Surrogate-model predictions

Formula  System  Method  Result
sinoite (disilicon dinitride oxide)  C_O–Cu_i  estimated HSE06 hybrid DFT  binding energy (positive if they attract) (C_O(0) + Cu_i(+1) → C_O–Cu_i(+1)) 0.92 eV
2H-moly disulfide  N_S–Sr_Mo  estimated HSE06 hybrid DFT  binding energy (positive if they attract) (N_S(-1) + Sr_Mo(-1) → N_S–Sr_Mo(-2)) 0.36 eV